A fitted model's guesses for materials that may not exist:

BiNbO3 (Pmma) by ML-r2SCAN+U => vibrational free energy (298 K) 18 meV/atom
Ca<sub>2</sub>IrCuGa (P4/nmm, no. 129) by ML-r²SCAN => absorption of a small sphere in water (400 to 700 nm) 25 μm²/μm³
HfVW2S8 (Pmm2) by ML-r2SCAN+rVV10 => hydrostatic bulk modulus 37 GPa
Ba<sub>3</sub>SrHf<sub>2</sub>O<sub>8</sub> (P-3m1, no. 164) by ML-r2SCAN shifted to the HSE06 gap => refractive index at 589 nm (along c) 1.9
MgCr3O8 (C2/m) by ML-r²SCAN => largest atomic moment 2.2 μB
ScTiZn<sub>2</sub> (Fm-3m, no. 225) by ML-r²SCAN => interband ε2 (0.75 eV) 26
LaAgSSe (P2<sub>1</sub>, no. 4) by ML-r2SCAN+rVV10 => isochoric specific heat at 298 K 0.27 J/(g K)
VPt<sub>9</sub>Ga<sub>2</sub> (P4/mmm, no. 123) by ML-r²SCAN => lowest plasmon 23 eV
K7RbI4O2 (F222) by ML-r²SCAN => highest phonon frequency 341 cm-1
BaCdNF (P4/nmm, no. 129), at 300 kelvin by ML-r²SCAN => frequency below which heat is carried (90%) 195 cm-1
Rh<sub>2</sub>Se (P-3m1, no. 164) by ML-r2SCAN+rVV10 => formation energy with spin-orbit coupling -0.2 eV/atom
Ca<sub>2</sub>O(HfN<sub>2</sub>) (R-3m, no. 166), N antisite on the O site (N<sub>O</sub>), at the defect's most favorable μ limit by ML-r2SCAN with HSE06 band edges (remark: further charges may be stable) => formation energy with Fermi level at valence band top (charge +2) 1.0 eV
BaMg<sub>3</sub>Sc<sub>6</sub>Zn<sub>2</sub>F<sub>30</sub> (I4/mmm, no. 139) by ML-r²SCAN => elastic constant (C13) 68 GPa
CaMgAuZn2 (Imm2) by ML-r²SCAN => least unscreened plasma energy over polarisations 6.0 eV
Er<sub>2</sub>O<sub>2</sub>(SO<sub>4</sub>) (C2/c, no. 15) by ML-r2SCAN shifted to the HSE06 gap => birefringence at long wavelengths 0.04
Sc<sub>6</sub>Rh<sub>5</sub>Ge (Immm, no. 71) by ML-r²SCAN => density 7.0 g/cm³